Neural-network predictions for real and hypothetical materials (not simulated directly):

La₇EuHf₄O₂₀ [No. 62] was studied in ML-r²SCAN, where its electron band mass equals 30 m₀.
Ra₂RuH₆ [No. 225] was studied in ML-r²SCAN+rVV10, where its electron band mass equals 0.9 m₀.